Within ML-r²SCAN+D4, the (11-21) surface of LiLaTa2Te6Se [P-31m] is found to have a work function of 4.9 eV.